Estimated by a model fitted to DFT

According to ML-estimated r²SCAN+rVV10, Fm-3m HfB12(111) on Im-3m K(110) has a work per unit area to separate the interface into two free surfaces of 1.62 J/m2. At the ML-estimated r²SCAN+rVV10 level, a film of TiRu(110) on SiO2(100) (P4_12_12) (remark: this method failed a lab check: work of separation) shows a work per unit area to separate the interface into two free surfaces of 2.81 J/m2.